Estimates for ideal, clean interfaces

At the ML-estimated r²SCAN+rVV10 level, LaZn(111)/Pt2Si(101) shows a work of separation of 2.91 J/m².